Estimates for ideal, clean interfaces

{"compound": "film of TiB(101) on Ge(110)", "method": "ML-r²SCAN+rVV10", "remark": "this method failed a lab check: work of separation", "ideal work of separation [J m-2]": 3.34}
{"compound": "film of CuFeO2(01-12) on BaZrO3(100)", "method": "ML-r²SCAN+rVV10", "ideal work of separation [J m-2]": 1.57}
{"compound": "film of NiB(111) on GeSe(100)", "method": "ML-r²SCAN+rVV10", "remark": "this method failed a lab check: work of separation", "ideal work of separation [J m-2]": 0.65}
{"compound": "I4/mcm Fe2B(001) on I-42d SiO2(110)", "method": "ML-r²SCAN+rVV10", "remark": "this method failed a lab check: work of separation", "ideal work of separation [J m-2]": 2.25}
{"compound": "film of Sr(0001) on Cs2SnCl6(111)", "method": "ML-r²SCAN+rVV10", "remark": "this method failed a lab check: work of separation", "ideal work of separation [J m-2]": 2.2}
{"compound": "film of Bi2Al4O9(010) on NaMgF3(001)", "method": "ML-r²SCAN+rVV10", "ideal work of separation [J m-2]": 0.32}
{"compound": "Cu(001) on a rutile-structured TiO2(110) substrate", "method": "ML-r²SCAN+rVV10", "remark": "this method failed a lab check: a work of adhesion's change between two substrates", "ideal work of separation [J m-2]": 1.4}
{"compound": "film of Cu3Au(111) on TbZn(111)", "method": "ML-r²SCAN+rVV10", "ideal work of separation [J m-2]": 3.02}
{"compound": "R-3m As(0001) on Pm-3m TiTc(111)", "method": "ML-r²SCAN+rVV10", "ideal work of separation [J m-2]": 2.84}
{"compound": "film of Co2Si(001) on β-W(110)", "method": "ML-r²SCAN+rVV10", "ideal work of separation [J m-2]": 5.27}
{"compound": "film of Zr3Te(110) on Co2MnGa(110)", "method": "ML-r²SCAN+rVV10", "ideal work of separation [J m-2]": 3.99}
{"compound": "film of Pt(100) on MoB(001)", "method": "ML-r²SCAN+rVV10", "ideal work of separation [J m-2]": 4.84}
{"compound": "film of WB(001) on AgBr(100)", "method": "ML-r²SCAN+rVV10", "remark": "this method failed a lab check: work of separation", "ideal work of separation [J m-2]": 1.06}
{"compound": "film of SrTl(110) on VTc(100)", "method": "ML-r²SCAN+rVV10", "ideal work of separation [J m-2]": 2.39}
{"compound": "Pnma Ni3B(010) on P63/mmc BaAgP(0001)", "method": "ML-r²SCAN+rVV10", "remark": "this method failed a lab check: work of separation", "ideal work of separation [J m-2]": 2.12}
{"compound": "film of Pt2Si3(0001) on TiSe2(0001)", "method": "ML-r²SCAN+rVV10", "ideal work of separation [J m-2]": 0.72}
{"compound": "I4/mmm K2MgH4(001) on P2/c InNbO4(010)", "method": "ML-r²SCAN+rVV10", "ideal work of separation [J m-2]": 0.6}
{"compound": "Mo(110) on Li2CO3(001) (zabuyelite structure)", "method": "ML-r²SCAN+rVV10", "remark": "this method failed a lab check: a work of adhesion's change between two substrates", "ideal work of separation [J m-2]": 0.51}
{"compound": "film of Ti3AlN(110) on InS(010)", "method": "ML-r²SCAN+rVV10", "remark": "this method failed a lab check: work of separation", "ideal work of separation [J m-2]": 3.32}
{"compound": "film of InAs(110) on CdZnTe2(112) [zincblende (110)]", "method": "ML-r²SCAN+rVV10", "ideal work of separation [J m-2]": 1.06}
{"compound": "Fm-3m CrN(100) on P42/mmc PtS(112)", "method": "ML-r²SCAN+rVV10", "ideal work of separation [J m-2]": 1.34}
{"compound": "Nb(110) on a Co-terminated CoSi(111) substrate", "method": "ML-r²SCAN+rVV10", "remark": "this method has passed no lab check, and failed one on pairs that react", "ideal work of separation [J m-2]": 4.27}
{"compound": "P63/mmc Be(10-10) on P6/mmm YCo5(10-10)", "method": "ML-r²SCAN+rVV10", "ideal work of separation [J m-2]": 4.27}
{"compound": "film of Ta2Si(101) on CoSn2(101)", "method": "ML-r²SCAN+rVV10", "ideal work of separation [J m-2]": 3.2}
{"compound": "film of Yb(111) on trigonal SiO2(01-11)", "method": "ML-r²SCAN+rVV10", "remark": "this method failed a lab check: work of separation", "ideal work of separation [J m-2]": 2.33}
{"compound": "Fm-3m ZrN(100) on P-3m1 CaMg2Bi2(10-11)", "method": "ML-r²SCAN+rVV10", "remark": "this method failed a lab check: work of separation", "ideal work of separation [J m-2]": 0.85}
{"compound": "film of TiSe2(0001) on LiO(0001)", "method": "ML-r²SCAN+rVV10", "remark": "this method failed a lab check: work of separation", "ideal work of separation [J m-2]": 0.53}
{"compound": "film of Pt(100) on AgCd2GaS4(010)", "method": "ML-r²SCAN+rVV10", "remark": "this method failed a lab check: work of separation", "ideal work of separation [J m-2]": 1.9}
{"compound": "film of HoMg(110) on Er(10-11)", "method": "ML-r²SCAN+rVV10", "ideal work of separation [J m-2]": 2.1}
{"compound": "film of NdCd(111) on La4Ti3O12(0001)", "method": "ML-r²SCAN+rVV10", "remark": "this method failed a lab check: work of separation", "ideal work of separation [J m-2]": 2}
{"compound": "film of Mg(10-10) on NiB(010)", "method": "ML-r²SCAN+rVV10", "ideal work of separation [J m-2]": 2.26}
{"compound": "F-43m LiZnN(110) on Pnma Sr3SiO(100)", "method": "ML-r²SCAN+rVV10", "ideal work of separation [J m-2]": 1.26}